Surrogate-model predictions

Zn (0001) on top of ReO3 (110) (rhenium trioxide type)
functional: ML-estimated r²SCAN+rVV10
remark: this method has passed no lab check, and failed one on pairs that react
work of separation: 0.59 J/m²

hexagonal Pd2Si (11-21)/hexagonal WS2 (0001) interface
functional: ML-estimated r²SCAN+rVV10
remark: this method failed a lab check: work of separation
work of separation: 0.58 J/m²

cubic Ge (111)/tetragonal Sr4As2O (001) interface
functional: ML-estimated r²SCAN+rVV10
work of separation: 1.01 J/m²

tetragonal NbAs (001)/cubic Fe (111) interface
functional: ML-estimated r²SCAN+rVV10
work of separation: 4.88 J/m²

Amm2 BaTiO3(100) on Fd-3m ZnGa2O4(100)
functional: ML-estimated r²SCAN+rVV10
work of separation: 2.03 J/m²

orthorhombic Y3Ge5 (010)/monoclinic ZnAs2 (100) interface
functional: ML-estimated r²SCAN+rVV10
remark: this method failed a lab check: work of separation
work of separation: 1.1 J/m²

fcc Ni (111)/cubic Mo3Si (110) interface
functional: ML-estimated r²SCAN+rVV10
work of separation: 4.25 J/m²

cubic Si (110)/rhombohedral La4Ti3O12 (01-12) interface
functional: ML-estimated r²SCAN+rVV10
work of separation: 1.3 J/m²

trigonal CaI2 (0001)/cubic AlP (100) interface
functional: ML-estimated r²SCAN+rVV10
work of separation: 0.22 J/m²

tetragonal ZrO2 (001)/β-BaB2O4 (11-20) interface
functional: ML-estimated r²SCAN+rVV10
work of separation: 1.18 J/m²

monoclinic ScAl3N4 (010) [wurtzite (11-20)]/columbite MgNb2O6 (100) interface
functional: ML-estimated r²SCAN+rVV10
work of separation: 1.78 J/m²

cubic Ni3Ge (111)/orthorhombic NiSi (001) interface
functional: ML-estimated r²SCAN+rVV10
work of separation: 3.34 J/m²

Cmcm BaPdS2(010) on I-42d CaGeN2(100)
functional: ML-estimated r²SCAN+rVV10
work of separation: 1.19 J/m²

hexagonal Ho (10-10)/cubic SrTiO3 (100) interface
functional: ML-estimated r²SCAN+rVV10
remark: this method failed a lab check: work of separation
work of separation: 2.7 J/m²

Zn (0001) on top of Y2O3 (110) (bixbyite type)
functional: ML-estimated r²SCAN+rVV10
remark: this method failed a lab check: a work of adhesion's change between two substrates
work of separation: 1.12 J/m²

orthorhombic BaPd (111)/tetragonal Ti5Te4 (100) interface
functional: ML-estimated r²SCAN+rVV10
work of separation: 0.88 J/m²

spinel ZnCr2O4 (100)/pyrite-type PtAs2 (100) interface
functional: ML-estimated r²SCAN+rVV10
work of separation: 1.81 J/m²

cubic CoSi (100)/cubic GaN (100) interface
functional: ML-estimated r²SCAN+rVV10
remark: this method failed a lab check: work of separation
work of separation: 4.14 J/m²

hexagonal Mo2GaC (10-12)/hexagonal Ti5Si3 (10-11) interface
functional: ML-estimated r²SCAN+rVV10
work of separation: 4.24 J/m²

P63/mmc Sr(10-11) on Pm-3m LaPb3(110)
functional: ML-estimated r²SCAN+rVV10
work of separation: 1.52 J/m²

trigonal MgBe2N2 (0001)/cubic SrCl2 (111) interface
functional: ML-estimated r²SCAN+rVV10
work of separation: 0.26 J/m²

rhombohedral MoS2 (0001)/orthorhombic ThS2 (001) interface
functional: ML-estimated r²SCAN+rVV10
work of separation: 0.4 J/m²

C49 ZrSi2 (010)/orthorhombic TcP3 (100) interface
functional: ML-estimated r²SCAN+rVV10
remark: this method failed a lab check: work of separation
work of separation: 2.88 J/m²

P2/c GdTaO4(11-1) on P4/nmm LiOH(001)
functional: ML-estimated r²SCAN+rVV10
work of separation: 0.78 J/m²

Y (0001) on top of PtSi (111) (MnP type)
functional: ML-estimated r²SCAN+rVV10
remark: this method has passed no lab check, and failed one on pairs that react
work of separation: 3.68 J/m²

cubic Rb2PbCl6 (110)/cubic RbBr (100) interface
functional: ML-estimated r²SCAN+rVV10
work of separation: 0.15 J/m²

cubic Ir (100)/orthorhombic PdS2 (001) interface
functional: ML-estimated r²SCAN+rVV10
remark: this method failed a lab check: work of separation
work of separation: 2.35 J/m²

orthorhombic YSi (010)/chalcopyrite CuAlTe2 (110) interface
functional: ML-estimated r²SCAN+rVV10
remark: this method failed a lab check: work of separation
work of separation: 1.31 J/m²

pyrite-type RuSe2 (100)/rhombohedral NaRhO2 (10-14) interface
functional: ML-estimated r²SCAN+rVV10
work of separation: 1.06 J/m²

rhombohedral MgPdF6 (0001)/hexagonal MoS2 (0001) interface
functional: ML-estimated r²SCAN+rVV10
work of separation: 0.42 J/m²

P21/c Sr2B2O5(100) on Pnnm OsAs2(010)
functional: ML-estimated r²SCAN+rVV10
work of separation: 0.41 J/m²

CoAl (110) on top of SrMoO4 (001) (scheelite type)
functional: ML-estimated r²SCAN+rVV10
remark: this method failed a lab check: a work of adhesion's change between two substrates
work of separation: 0.76 J/m²